crystal, method, remark, barrier height ΦBn [eV]
1L ZrSe2 on a TaSe2 electrode, ML-r2SCAN+rVV10 with HSE06 band edges, this method failed a lab check, 0.64
monolayer BiOI on PdTe2, ML-r2SCAN+rVV10 with HSE06 band edges, this method failed a lab check, -0.06
1L SnS on a Pd (111) electrode, ML-r2SCAN+rVV10 with HSE06 band edges, this method failed a lab check, 0.94
1L ZrSe2 on a ZrC (100) electrode, ML-r2SCAN+rVV10 with HSE06 band edges, this method failed a lab check, 0.20
monolayer arsenene on HfN(100), ML-r2SCAN+rVV10 with HSE06 band edges, this method failed a lab check, 0.44
1L GaTe on a ZrC (100) electrode, ML-r2SCAN+rVV10 with HSE06 band edges, this method failed a lab check, 0.49
1L SnS2 on a NbSe2 electrode, ML-r2SCAN+rVV10 with HSE06 band edges, this method failed a lab check, 0.76
1L MoSSe (Se side down) on a Mg (0001) electrode, ML-r2SCAN+rVV10 with HSE06 band edges, this method failed a lab check, 0.59
monolayer GaS on Ru(10-10), ML-r2SCAN+rVV10 with HSE06 band edges, this method failed a lab check, 0.90
1L BiOI on a NbC (100) electrode, ML-r2SCAN+rVV10 with HSE06 band edges, this method failed a lab check, -0.58
1L arsenene on a Co (0001) electrode, ML-r2SCAN+rVV10 with HSE06 band edges, this method failed a lab check, 0.74
1L HfS2 on a RuAl (110) electrode, ML-r2SCAN+rVV10 with HSE06 band edges, this method failed a lab check, 0.46
monolayer PdSe2 on CuZn(110), ML-r2SCAN+rVV10 with HSE06 band edges, this method failed a lab check, 0.94
1L GaSe on a ZrTe2 electrode, ML-r2SCAN+rVV10 with HSE06 band edges, this method failed a lab check, 1.62
1L MoTe2 on a HfTe2 electrode, ML-r2SCAN+rVV10 with HSE06 band edges, this method failed a lab check, 1.10
1L InSe on a PtTe electrode, ML-r2SCAN+rVV10 with HSE06 band edges, this method failed a lab check, 0.69
1L ZrSe2 on a Td-MoTe2 electrode, ML-r2SCAN+rVV10 with HSE06 band edges, this method failed a lab check, 0.24
1L BiOI on a CoSi2 (110) electrode, ML-r2SCAN+rVV10 with HSE06 band edges, this method failed a lab check, -0.26
1L h-BN on a TaC (100) electrode, ML-r2SCAN+rVV10 with HSE06 band edges, this method failed a lab check, 2.00
monolayer InSe on Cr(100), ML-r2SCAN+rVV10 with HSE06 band edges, this method failed a lab check, 1.09
1L BiOI on a 1T-TaSe2 electrode, ML-r2SCAN+rVV10 with HSE06 band edges, this method failed a lab check, 0.20
1L SnS on a Cd (0001) electrode, ML-r2SCAN+rVV10 with HSE06 band edges, this method failed a lab check, 0.73
monolayer MoSSe (Se side down) on Pb(100), ML-r2SCAN+rVV10 with HSE06 band edges, this method failed a lab check, 0.64
monolayer ZrSe3 on Zn(10-10), ML-r2SCAN+rVV10 with HSE06 band edges, this method failed a lab check, 0.38
1L Sb2Te3 on an As (0001) electrode, ML-r2SCAN+rVV10 with HSE06 band edges, this method failed a lab check, -0.11
1L PtSe2 on an In (101) electrode, ML-r2SCAN+rVV10 with HSE06 band edges, this method failed a lab check, 0.62
monolayer Bi2Te3 on Cd(0001), ML-r2SCAN+rVV10 with HSE06 band edges, this method failed a lab check, -0.80
1L MoS2 on a Cr (110) electrode, ML-r2SCAN+rVV10 with HSE06 band edges, this method failed a lab check, 0.85
monolayer ZrNCl on TaS2, ML-r2SCAN+rVV10 with HSE06 band edges, this method failed a lab check, 1.51
1L ZrNCl on a Sn (101) electrode, ML-r2SCAN+rVV10 with HSE06 band edges, this method failed a lab check, 0.18
1L GeSe on a Co (0001) electrode, ML-r2SCAN+rVV10 with HSE06 band edges, this method failed a lab check, 0.98
1L BiOCl on an AuIn2 (111) electrode, ML-r2SCAN+rVV10 with HSE06 band edges, this method failed a lab check, -0.29